Properties predicted by machine learning (not first-principles results).

## amorphous germanium-tellurium-selenium (15 at.% Ge, 13 at.% Te and 72 at.% Se)
ML-r²SCAN+rVV10 results
remark: a learned potential made the glass
elastic modulus: 13.9 GPa

## a-Te$_{21.1}$La$_{11.8}$B$_{2.9}$O$_{64.2}$
ML-r²SCAN+rVV10 results
remark: a learned potential made the glass
elastic modulus: 45.9 GPa

## a-In$_{20.9}$Te$_{10.7}$Zn$_{7.9}$O$_{60.6}$
ML-r²SCAN+rVV10 results
remark: a learned potential made the glass
elastic modulus: 81 GPa

## a-Al$_{17}$Zr$_{16.3}$Ti$_{2.9}$O$_{63.8}$
ML-r²SCAN+rVV10 results
remark: a learned potential made the glass
elastic modulus: 143 GPa

## amorphous Zn67Hf14Ge12Sn7 oxide
ML-r²SCAN+rVV10 results
remark: a learned potential made the glass
elastic modulus: 102 GPa

## a-B$_{22}$In$_{18}$O$_{60}$
ML-r²SCAN+rVV10 results
remark: a learned potential made the glass
elastic modulus: 81 GPa

## a-In$_{36.7}$Ta$_{2.3}$O$_{60.9}$
ML-r²SCAN+rVV10 results
remark: a learned potential made the glass
elastic modulus: 108 GPa

## amorphous Hf61Si39 oxynitride with 22% N
ML-r²SCAN+rVV10 results
remark: a learned potential made the glass
elastic modulus: 132 GPa

## a-Al$_{24.5}$Lu$_{20.9}$O$_{27.3}$N$_{27.3}$
ML-r²SCAN+rVV10 results
remark: a learned potential made the glass
elastic modulus: 147 GPa

## amorphous cobalt-yttrium alloy (91 at.% Co and 9 at.% Y)
ML-r²SCAN results
remark: a learned potential made the glass; the modulus is about 15% above a fully relaxed glass's
elastic modulus: 129 GPa

## amorphous tungsten-hydrogen (53 at.% W and 47 at.% H, mass density 2.018 g cm⁻³)
ML-r²SCAN+rVV10 results
remark: a learned potential made the glass
elastic modulus: 195 GPa

## a-Ta$_{11}$Zr$_{8.5}$Ti$_{6.6}$Hf$_{5.4}$O$_{68.5}$
ML-r²SCAN+rVV10 results
remark: a learned potential made the glass
elastic modulus: 117 GPa